Surrogate-model predictions for real and hypothetical materials

formula & space group & system & theory & remark & result \\
\hline
(20$\bar{1}$)-oriented Mg$_2$PdSi$_2$ surface & C2/m & - & ML-DFT (r2SCAN) & - & electron work function 3.57 eV \\
(20$\bar{3}$)-oriented Mg$_3$Be$_4$Zn$_{15}$Ge$_8$O$_{30}$ surface & P2$_1$ & - & ML-DFT (r2SCAN) & - & E$_{surf}$ 0.81 J/m² \\
(110)-oriented Mg$_2$HgS$_3$ surface & Cmc2$_1$ & - & ML-DFT (r2SCAN) & - & E$_{surf}$ 0.47 J/m² \\
(201)-oriented Au$_2$In$_2$Se$_3$S surface & C2 & from the bulk band edges & ML-hybrid DFT (HSE06) & - & valence band maximum below the vacuum level 6.32 eV \\
glassy Hf$_{0.5}$Zr$_{0.27}$Al$_{0.23}$O$_x$ & - & - & ML-r2SCAN+rVV10 & a learned potential made the glass & ρ 7.24 g/cm^3 \\
BST50 (100) [perovskite (110)]/magnesium niobate (100) junction & - & - & ML-r2SCAN+rVV10 & this method failed a lab check & work of separation (WoS) 1.31 J/m² \\
Ag2CdSiSe3Te & Cm & Mg on Si's site & an ML model of the study of a defect (r2SCAN+rVV10, against HSE06's band edges) & further charges may be stable & defect formation enthalpy at mid-gap E$_F$ under the growth conditions most favourable to the defect 1.28 eV \\
Nb$_2$Co$_2$AlSb & I$\bar{4}$2d & - & ML-HSE06 with spin-orbit coupling where it matters, averaged at 300 K, over all directions & - & HSE06 mean hole effective mass m$_h$* 0.92 m₀ \\